Estimates for ideal, clean interfaces

ML-r2SCAN+rVV10 gives tetragonal Bi₂O₂Se(112)/monoclinic Ag₂ZnSiO₄(010) a work of interfacial separation of 1.22 J/m².
ML-r2SCAN+rVV10 gives I41/a CaWO4(112) on R-3m RbHoO2(10-14) a work of interfacial separation of 0.87 J/m².
ML-r2SCAN+rVV10 gives tetragonal ThOSe(001)/tetragonal K₂MgH₄(001) a work of interfacial separation of 0.31 J/m².
ML-r2SCAN+rVV10 gives K(110) on NiSi₂(111) (remark: this method has passed no lab check, and failed one on pairs that react) a work of separation (WoS) of 1.16 J/m².